formula	space group	method	lowest plasmon excitation energy [eV]
Ba₃Ge₃Rh	Cmcm	ML-r2SCAN	11